Estimates, from a fitted model

For each compound: ML-estimated Young's modulus [GPa]; ML-estimated formation enthalpy [eV atom⁻¹]; ML-estimated Debye temperature θ_D [kelvin]
Cr4LaN3: 240 -0.76 521
Sc-V compound ScV₂: 68 -0.02 276
Ti₀.₃₃₈₄Ag₀.₀₂₁₆Ta₀.₄₃V₀.₂₁C: 480 -0.75 670
TiTa2: 110 -0.02 210
HgBC₄O₄: 25 -0.80 229
Pr-Hg compound PrHg₃: 49 -0.48 137
mercury silver gallium telluride (Hg₂AgGaTe₄): 43 -0.23 152
TiCdNi2Sb2: 120 -0.46 299